Estimated by a model fitted to DFT

hexagonal gallium(III) nitride, Mo_Ga–Mn_Ga pair by ML-estimated HSE → association energy (energy cost of separating the pair) for Mn_Ga⁰ + Mo_Ga⁺² ⇌ (Mn_Ga–Mo_Ga)⁺² 0.73 eV
diamond cubic Si (Fd-3m), Ag on Si's site next to interstitial K by estimated HSE → association energy (energy cost of separating the pair) for n-type limit, E_F = E_c 1.15 eV